Estimated by a model fitted to DFT

1. YScO3(100) with a TiAl3(112) overlayer: ML-predicted r2SCAN+rVV10 (remark: this method failed a lab check: work of separation) work of separation 1.52 J/m²
2. PbBr2(001) with a GaPO4(0001) overlayer: ML-predicted r2SCAN+rVV10 work of separation 1.13 J/m²